Estimates, from a fitted model

Each compound, then its ML-estimated Young's modulus E [GPa]
GaTl3N 41
LuHfFe4B2Ge2 230
Eu0.1Sr0.9 14
CdZr3 140
HfSbNi 160
SnCu5 130
In0.9Sc0.1F3 46
Y0.8Tb0.2 59
BaGeTeO6 (P312) 120
MnIn4WN4 (Fm-3m) 150
RbO10 19
FeNbCBr (Fm-3m) 120
Gd2Si2S7 61
Ta0.7V0.3C 505
Ti0.74W0.26C (Fm-3m) 510
orthorhombic Zr2N (Pbcn, orthorhombic) 220
Mg2Fe6H6OsW9 260
Tb2Fe2Si2C 190
Ga0.1Ge0.9 100
ZrFeSb 160
hexagonal ClGe (P63/mmc, hexagonal) 15
AlFeNi2 150
Ir0.9Rh0.1 509
Tb6CoBi2 77
TiPd2 (P6/mmm) 160
ZrHfTaTiVIn5 150
Ta6Mn7 260
V6AlSiN4 320
YS0.94Se0.06 120
Yb3TaS7 90
Sr(HO)2 48
NaSb5O13 170